Estimates from a network trained on simulations for materials that may not exist (not simulated directly).

According to ML-r2SCAN+SOC, Mg$_{3}$Ni$_{3}$TeO$_{14}$P$_{2}$ [P321] has a magnitude of the conduction-band spin splitting of 0.0 meV. At the ML-r2SCAN+SOC level, NbYN$_{2}$Se [I4mm] shows a magnitude of the conduction-band spin splitting of 0.5 meV. At the ML-r2SCAN+SOC level, Na2LiGaMo3O12 [P21] shows a magnitude of the conduction-band spin splitting of 1.5 meV. At the ML-r2SCAN+SOC level, Mg$_{2}$Cs$_{3}$AsO$_{6}$ [C2/m] shows a magnitude of the conduction-band spin splitting of 0.0 meV. At the ML-r2SCAN+SOC level, CaBa$_{2}$As$_{4}$ [Fdd2] shows a magnitude of the conduction-band spin splitting of 0.3 meV. At the ML-r2SCAN+SOC level, MgBa$_{2}$B$_{6}$O$_{12}$ [R$\bar{3}$] shows a magnitude of the conduction-band spin splitting of 0.0 meV. At the ML-r2SCAN+SOC level, C3H9AsN6O4 [P-1] shows a magnitude of the conduction-band spin splitting of 0.0 meV. At the ML-r2SCAN+SOC level, C9H12Nb4O [P21] shows a magnitude of the conduction-band spin splitting of 0.7 meV.